# Predictions of a model fitted to DFT for real and hypothetical materials (not calculations)

According to ML-r²SCAN+rVV10, SrCa2Pb4S7 (strontium calcium lead sulfide) (space group C2/m) has a CBM effective mass of 0.35 m_e. At the ML-HSE06 with spin-orbit coupling where it matters, over all directions level, Al5As3S3 (space group Cm) shows a CBM effective mass of 0.40 m_e. At the ML-r2SCAN meta-GGA level, PbHClF2 (space group P21/m) shows a CBM effective mass of 0.71 m_e. At the ML-r²SCAN+rVV10 level, LiKHfS3 (lithium potassium hafnium sulfide) (space group P-1) shows a CBM effective mass of 0.90 m_e. At the ML-r2SCAN meta-GGA level, BeWN2 (beryllium tungsten nitride) (space group R32) shows a CBM effective mass of 0.68 m_e. According to ML-r²SCAN+rVV10, K2NaNbTe4 (space group R3m) has a CBM effective mass of 0.99 m_e. At the ML-r²SCAN+rVV10 level, CrH24S2N6O12 (space group P21) shows a CBM effective mass of 33 m_e. According to ML-r²SCAN+U, Pt3Bi2CrLi3S8O4 (space group P1) has a CBM effective mass of 0.88 m_e. At the ML-r2SCAN meta-GGA level, Al3GaC4 (aluminum gallium carbide) (space group Pm) shows a CBM effective mass of 0.40 m_e. According to ML-r²SCAN+rVV10, Na2KGaP2 (sodium potassium gallium phosphide) (space group Ibam) has a CBM effective mass of 0.54 m_e. According to ML-r²SCAN+U, Ni5Co3In2S6O25 (space group Pm) has a CBM effective mass of 10.4 m_e. According to ML-r²SCAN+rVV10, In2SbP (space group Cm) has a CBM effective mass of 0.053 m_e.